AcLaI2Cl4 in P-3
functional: ML-DFT-r2SCAN
shear modulus of elasticity: 8.0 GPa

SrAlSbAuO6 in P21/c
functional: ML-DFT-HSE06
estimated bandgap energy: 2.04 eV

2L-LuOBr
functional: ML-r2SCAN+rVV10
remark: this method failed a lab check
work of separation: 0.272 J m⁻²

Y12Cr2Ag5SbO29 in R-3
functional: ML-DFT-r2SCAN
static k value: 21.8

24.3Ta2O5-43.1TiO2-14.6La2O3-18.1SiO2 glass (mol%)
functional: an ML model of a learned potential
mass density: 5.67 g/cm³

orthorhombic indium orthovanadate, In–V antisite pair, charge: 0
functional: ML-DFT-r2SCAN
E_f (close antisite pair): 3.80 eV

cubic potassium calcium trifluoride
functional: ML-DFT-r2SCAN
static k value: 13.7

ZnGa14GeN16 in Pmm2, (012) surface, from the bulk band edges
functional: ML-DFT-r2SCAN
IP: 5.92 eV